# Learned estimates of DFT results for known or invented materials (not calculations)

* CrMnIr$_4$Ga$_2$ in P4/mmm, tetragonal: ML-DFT-r2SCAN reflectance (550 nm) 53 %
* Ta$_3$Nb$_3$AlSi in I$\bar{4}$m2, tetragonal: ML-DFT-r2SCAN reflectance (550 nm) 55 %
* Am$_8$Se$_4$S$_7$O in I$\bar{4}$m2, tetragonal: ML-DFT-r2SCAN reflectance (550 nm) 23 %
* Al3Ga4Fe25Ir in P-42m: ML-DFT-r2SCAN reflectance (550 nm) 57 %
* HoPdY in P$\bar{6}$2m, hexagonal: ML-DFT-r2SCAN reflectance (550 nm) 50 %
* Ca$_2$In$_3$Zn$_2$ in C2/m, monoclinic: ML-DFT-r2SCAN reflectance (550 nm) 67 %
* Ca$_2$Pd$_3$Ge$_4$Al in P$\bar{4}$m2, tetragonal: ML-DFT-r2SCAN reflectance (550 nm) 48 %
* MgLaBi in Pnma, orthorhombic: ML-r²SCAN+rVV10 reflectance (550 nm) 45 %
* CoRu$_2$Ir$_3$ in P2$_1$/m, monoclinic: ML-DFT-r2SCAN reflectance (550 nm) 74 %
* Pt$_3$GeBi$_2$ in Pmn2$_1$, orthorhombic: ML-DFT-r2SCAN reflectance (550 nm) 63 %
* TiAl$_7$ in R$\bar{3}$m, rhombohedral: ML-DFT-r2SCAN reflectance (550 nm) 69 %
* Sc2CoSi in Amm2: ML-DFT-r2SCAN reflectance (550 nm) 53 %
* Ti$_4$NiPt in P4/mcc, tetragonal: ML-DFT-r2SCAN reflectance (550 nm) 54 %
* La$_{10}$Zr$_3$Ge$_{25}$Pt in Pmn2$_1$, orthorhombic: ML-DFT-r2SCAN reflectance (550 nm) 53 %
* Ni$_9$ZnGa$_8$ in P$\bar{3}$1m, trigonal: ML-DFT-r2SCAN reflectance (550 nm) 41 %
* MgGa$_4$Ni$_4$Ag$_3$Ru$_4$ in P2/c, monoclinic: ML-DFT-r2SCAN reflectance (550 nm) 57 %